Machine-learning estimates

Formula; Space group; Theory; Remark; Highest Γ-point phonon frequency [cm⁻¹]
MgTi4N6; C2/m; ML-DFT-HSE06; without LO-TO splitting; 773